compound	space group	case	method	remark	result
PbLu2Se4	Pnma, #62	(Pb_Se + Se_Pb) defect complex, charge: 0	ML-r2SCAN meta-GGA	-	energy to exchange two nearby atoms 5.4 eV
Na4CaSc(PO4)3	R3c, #161	-	ML-r2SCAN meta-GGA	-	electron effective mass 3 electron masses
HfLaZrMgOx glass (Hf:La:Zr:Mg = 55:23:13:9)	-	-	ML-r2SCAN+rVV10	a learned potential made the glass	Young's modulus 123 GPa
gallium scandium oxide glass (Ga0.79Sc0.21O1.5)	-	-	ML-HSE06 hybrid DFT	a learned potential made the glass	estimated gap with tail states 4.4 eV
Mo2N(001) [I41/amd] on top of Ca2ZnN2(001) [I4/mmm]	-	-	ML-r2SCAN+rVV10 with HSE06 band edges	this method failed a lab check	electron barrier 0.5 eV
samarium orthoantimonate	I41/acd, #142	-	ML-r2SCAN meta-GGA	without LO-TO splitting	highest zone-center phonon 776 cm⁻¹
a-B2Ti2O7 gate dielectric on monolayer WS2	-	-	ML-r2SCAN with hybrid band edges	a learned potential made the glass; this method failed a lab check	electron barrier 0.5 eV
GaAlWSnOx glass (Ga:Al:W:Sn = 54:25:14:7)	-	-	ML-r2SCAN+rVV10	a learned potential made the glass	Young's modulus 100 GPa